Approximate values from a learned model for possibly hypothetical materials.

P21/c Pd7Se2(100) on Pmn21 Ag3AsS4(010) / ML-r²SCAN+rVV10 with HSE06 band edges (remark: this method failed a lab check) / n-type Schottky barrier height 0.65 eV
AlAs0.1875P0.8125/Al0.1875Ga0.8125As0.75Sb0.25 on In0.125Ga0.875As(001) / ML-HSE06 + spin-orbit coupling (remark: this method failed a lab check) / ΔE_v (AlAs₀.₁₈₇₅P₀.₈₁₂₅ relative to Al₀.₁₈₇₅Ga₀.₈₁₂₅As₀.₇₅Sb₀.₂₅) -1.03 eV